Properties predicted by machine learning for known or invented materials (not calculations)

At the ML-r2SCAN+rVV10 with HSE06 band edges level, Cu2CdSnS4(103) covered by BaB2Se6(001) shows a conduction offset (film less substrate) of 1.02 eV.
According to ML-r2SCAN+rVV10 with HSE06 band edges, LaCuO2(11-20) covered by SrSiO3(11-1) has a conduction offset (film less substrate) of 0.11 eV.
According to ML-r2SCAN+rVV10 with HSE06 band edges, R-3m Bi2Se3(0001) on I-42d CuGaSe2(101) has a conduction offset (film less substrate) of -1.52 eV.
According to ML-r2SCAN+rVV10 with HSE06 band edges, La3TaO7(110) covered by Cu2CdSnTe4(101) has a conduction offset (film less substrate) of -2.39 eV.
According to ML-r2SCAN+rVV10 with HSE06 band edges, TiO2(110) [P4_2/mnm] covered by Ba2PbO4(001) has a conduction offset (film less substrate) of 0.38 eV.
At the ML-r2SCAN+rVV10 with HSE06 band edges level, Fm-3m AgCl(100) on R-3m Al4C3(0001) shows a conduction offset (film less substrate) of -0.86 eV.
According to ML-r2SCAN+rVV10 with HSE06 band edges, BP(100) covered by CaPtO3(001) has a conduction offset (film less substrate) of 0.34 eV.
At the ML-r2SCAN+rVV10 with HSE06 band edges level, InSb(110) covered by MgO(100) shows a conduction offset (film less substrate) of 4.58 eV.